These calculated values have been blurred a little, so none is exact.

Method: approximate r²SCAN+rVV10 with HSE06 band edges; property: band offset CBM(Dy2O3) − CBM(SrTiO3); structure: Ia-3 Dy2O3(110) on Pm-3m SrTiO3(110) (remark: 4f levels left out); value: about 2.3 eV.
The value we adopt for the approximate r²SCAN+rVV10 with HSE06 band edges band offset CBM(BP) − CBM(MgF2) of F-43m BP(110) on P42/mnm MgF2(110) is about -1.32 eV.
The approximate r²SCAN+rVV10 with HSE06 band edges data give the band offset CBM(Bi2Se3O10) − CBM(InAs) for C2/c Bi2Se3O10(11-1) on F-43m indium arsenide (110) as 2.1 eV.
Approximate r²SCAN+rVV10 with HSE06 band edges predicts the band offset CBM(ScPdSb) − CBM(Zn2SnO4) for F-43m ScPdSb(110) on Imma zinc orthostannate (100) [spinel (110)] to be about 0.1 eV.
Approximate r²SCAN+rVV10 with HSE06 band edges predicts the band offset CBM(AlGaN2) − CBM(WO3) for Pmc21 AlGaN2(100) [wurtzite (11-20)] on P4/nmm tungsten trioxide (001) to be about 4.20 eV.
